Estimated by a model fitted to DFT

Task: estimate the ML-estimated r2SCAN+rVV10 result for an Ac(111) [Fm-3m]/TbMg(111) [Pm-3m] stack.
Answer: work of separation 1.59 J/m²